Estimated by a model fitted to DFT

film of Ni3Sn4(001) on SrZn2As2(0001); estimated r2SCAN+rVV10 (remark: this method failed a lab check: work of separation); ideal work of separation 1.11 J m-2
film of YScO3(001) on LaGaO3(100); estimated r2SCAN+rVV10; ideal work of separation 3.03 J m-2
P63/mmc Mg(10-11) on Fd-3m ZnGa2O4(111); estimated r2SCAN+rVV10 (remark: this method failed a lab check: work of separation); ideal work of separation 2.67 J m-2
film of Bi3Se4(0001) on Mg2Si(111); estimated r2SCAN+rVV10 (remark: this method failed a lab check: work of separation); ideal work of separation 0.73 J m-2
film of MoB(001) on Ni3P(110); estimated r2SCAN+rVV10; ideal work of separation 3.29 J m-2
film of In(101) on Ra(100); estimated r2SCAN+rVV10; ideal work of separation 1.43 J m-2
Im-3m Li(110) on Fd-3m PrMg2(110); estimated r2SCAN+rVV10; ideal work of separation 1.31 J m-2
Fd-3m HfMo2(110) on Pm-3n Nb3Ge(100); estimated r2SCAN+rVV10; ideal work of separation 4.78 J m-2